Neural-network predictions for known or invented materials.

With ML-DFT-r2SCAN, we obtain for Nb/V site exchange in NbV₂O₆ [Pca2₁] (charge: 0) a formation energy of a close antisite pair of 0.07 eV.

Calculations on the (101) surface of Ca2GaTaO6 [P21/c] with ML-DFT-r2SCAN yield an ionization energy of 5.47 eV.

Calculations on the ML germanium monosulfide/nickel(110) interface with ML-r2SCAN+rVV10 with HSE06 band edges (remark: this method failed a lab check) yield an n-SBH of 1.02 eV.

Calculations on P-3m1 La2O2S(0001) on R-3m TlSbTe2(0001) with ML-r2SCAN+rVV10 with HSE06 band edges yield an Ev(La₂O₂S) - Ev(TlSbTe₂) of -1.94 eV.

Calculations on an AuLa electrode on a-HfO₂ with ML-DFT-r2SCAN (remark: a learned potential made the glass; this method failed a lab check) yield a WF_eff of 3.37 eV.

Calculations on BaTi(AsO₄)₂ [C2/m] with ML-DFT-r2SCAN yield an incompressibility of 57 GPa.

Calculations on the junction between In₀.₁₂₅Al₀.₈₁₂₅Ga₀.₀₆₂₅N and In₀.₂₅Al₀.₆₂₅Ga₀.₁₂₅N on GaN(0001) with ML-HSE06+SOC (remark: this method failed a lab check) yield an Ec(In₀.₂₅Al₀.₆₂₅Ga₀.₁₂₅N) - Ec(In₀.₁₂₅Al₀.₈₁₂₅Ga₀.₀₆₂₅N) of -0.60 eV.

With an ML model of the study of adsorption in HSE06+D4 (starting from r2SCAN's structures), we obtain for the (001) surface plane of InSbTe [C2/m] an energy of adsorption of hydrogen from D4-corrected HSE06 of 1.03 eV.